Estimated by a model fitted to DFT

We ran ML-predicted r2SCAN on vacancy-mediated Ni_Zn (V_Zn partner) in the -2 charge state in ZnS (zinc-blende) and found that its long-range migration barrier is 1.4 eV.

We ran estimated HSE06 on a Nb_Al substitution next to an oxygen atom occupying a nitrogen site in wurtzite AlN (remark: shallow levels aren't counted) and found that its transition level above valence band (+3/+2) is 2.08 eV.

We ran ML-predicted HSE06 on one Se atom in place of a host O atom in the first coordination shell of As substituting for O in ferroelectric orthorhombic HfO2 (remark: shallow levels aren't counted) and found that its CBM-referenced depth of ε(+7/+5) is 4.98 eV.

We ran ML-estimated HSE06 on the Si_C-Be_i complex in C (Fd-3m) and found that its binding energy (positive if they attract) (Fermi level at the valence band's top) is -0.11 eV.